Estimates for ideal, clean interfaces

We ran ML-estimated r²SCAN+rVV10 on CuNbO₃(110) [C2/m] grown on InSb(100) [F4̄3m] and found that its work of separation is 0.89 J/m².
When Al(001) deposited on CaO(001) (rock salt structure) is calculated with ML-estimated r²SCAN+rVV10 (remark: this method failed a lab check: a work of adhesion's change between two substrates), the work of separation is 0.8 J/m².